Estimates, from a fitted model

For each compound: ML-estimated thermal conductivity κ [W m⁻¹ K⁻¹]; ML-estimated average volume per atom [Å³]; ML-estimated Debye temperature Θ_D [K]; ML-estimated melting point [kelvins]; ML-estimated compression modulus [GPa]
KCuSb (P4/nmm) is 8.3 29 216 917 29.3
Fe2O is 10.8 11.0 356 1463 129
Ge3NiP4 (I-42m) is 8.3 18.7 431 1015 92
GdGaBr is 1.96 26 203 1314 37.9
Al1.8Ga2.2Bi2O9 is 3.90 12.3 423 1558 113
Mg1.13Ag0.001Mo0.869O4 is 2.84 13.8 417 1335 75
TlPS2 is 1.13 25 155 693 18.5
KTbW2O8 is 2.85 13.3 317 1590 110
BiTe2 is 1.91 34 156 845 34.0
Cd0.6Mn0.4Te is 1.47 32 157 1172 36.8
CrSnTe3 is 1.20 29 181 1003 33.2
BeSiP2 is 65 16.5 657 1990 105
Dy3YO6 is 6.5 15.0 401 2601 149
K4CdSiAg2P4 is 1.03 26 227 1051 31.2
HfCdSb is 14.0 22 232 1519 86
CeSb12Cr4 is 1.67 23 251 1212 75
Eu0.2La0.8NbO4 is 2.46 13.5 383 1921 130
Ag4SnTe4 is 0.308 29 135 825 30.3
Nb9Fe5O30 is 3.24 11.5 520 1740 180
NdSbSe2O is 1.47 23 215 1328 61
CrAsS is 5.0 17.4 346 1245 60
H10AlC6Cl is 2.40 10.8 263 325 8.5
Fe4Co3CuO8 is 4.62 10.6 438 1586 159
Nb4GeTe4 is 1.21 25 228 1564 56
Gd1.6Y0.4S3 (I-43d) is 1.29 22 290 1877 82
Ti0.66Y0.34O1.926 is 2.93 11.6 587 2053 159
Se0.99Te0.01Zn (F-43m) is 11.5 23 276 1771 63
GeC is 536 11.9 741 2030 198
Er2C2O7 is 2.35 11.4 436 1517 124
AgFeSO is 3.62 17.4 238 1180 68
BaGa2Ge0.95Sn0.05S6 is 0.92 23 273 1265 42.1